YPt$_2$Ag$_3$ (space group P4/mmm, tetragonal); ML-r2SCAN meta-GGA (remark: probably metallic, and in good metals electrons carry most of the heat); minimum lattice thermal conductivity: 0.597 W/(m K)
NdNi2Sb2C (space group #139); ML-r2SCAN meta-GGA (remark: probably metallic, and in good metals electrons carry most of the heat); minimum lattice thermal conductivity: 0.773 W/(m K)
BeNiP$_2$O$_7$ (space group C2, monoclinic); ML-r²SCAN+U; minimum lattice thermal conductivity: 2.04 W/(m K)
YbAgSe$_2$ (space group P2$_1$2$_1$2$_1$, orthorhombic); ML-r²SCAN+rVV10 (remark: probably metallic, and in good metals electrons carry most of the heat); minimum lattice thermal conductivity: 0.442 W/(m K)
YCoSi$_4$ (space group P$\bar{6}$m2, hexagonal); ML-r2SCAN meta-GGA (remark: probably metallic, and in good metals electrons carry most of the heat); minimum lattice thermal conductivity: 1.32 W/(m K)
Y$_3$HfGe$_2$C$_2$ (space group P3m1, trigonal); ML-r2SCAN meta-GGA (remark: probably metallic, and in good metals electrons carry most of the heat); minimum lattice thermal conductivity: 0.93 W/(m K)
Sr$_2$In$_7$Ni (space group P$\bar{4}$m2, tetragonal); ML-r2SCAN meta-GGA (remark: probably metallic, and in good metals electrons carry most of the heat); minimum lattice thermal conductivity: 0.388 W/(m K)
TiV$_8$CoSbIr (space group P$\bar{6}$, hexagonal); ML-r2SCAN meta-GGA (remark: probably metallic, and in good metals electrons carry most of the heat); minimum lattice thermal conductivity: 1.20 W/(m K)
CaHf$_5$ (space group P6/mmm, hexagonal); ML-r2SCAN meta-GGA (remark: probably metallic, and in good metals electrons carry most of the heat); minimum lattice thermal conductivity: 0.529 W/(m K)
Tb$_3$Mg$_{10}$IrPt (space group P2$_1$/c, monoclinic); ML-r2SCAN meta-GGA (remark: probably metallic, and in good metals electrons carry most of the heat); minimum lattice thermal conductivity: 0.565 W/(m K)
Hf$_2$Cr$_3$Ru (space group C2/m, monoclinic); ML-r2SCAN meta-GGA (remark: probably metallic, and in good metals electrons carry most of the heat); minimum lattice thermal conductivity: 0.84 W/(m K)
La$_6$SiAs$_2$Te$_3$ (space group C2/m, monoclinic); ML-r²SCAN+rVV10 (remark: probably metallic, and in good metals electrons carry most of the heat); minimum lattice thermal conductivity: 0.508 W/(m K)
LiLa4SiAg3P2Se3 (space group P-43m); ML-r²SCAN+rVV10; minimum lattice thermal conductivity: 0.626 W/(m K)
CaAl2P (space group Cmcm); ML-r2SCAN meta-GGA (remark: probably metallic, and in good metals electrons carry most of the heat); minimum lattice thermal conductivity: 1.08 W/(m K)
LaTlCu3Te3W3 (space group Imm2); ML-r²SCAN+rVV10 (remark: probably metallic, and in good metals electrons carry most of the heat); minimum lattice thermal conductivity: 0.501 W/(m K)
ErAs$_{12}$ (space group I$\bar{4}$m2, tetragonal); ML-r2SCAN meta-GGA (remark: probably metallic, and in good metals electrons carry most of the heat); minimum lattice thermal conductivity: 0.500 W/(m K)